K3NpO4(OH)2·3H2O (C2/c), (100) surface, from the bulk band edges; ML-r2SCAN; ionization potential 5.15 eV
FePTe (P2_1/c), (100) surface, from the bulk band edges; ML-r2SCAN; ionization potential 5.01 eV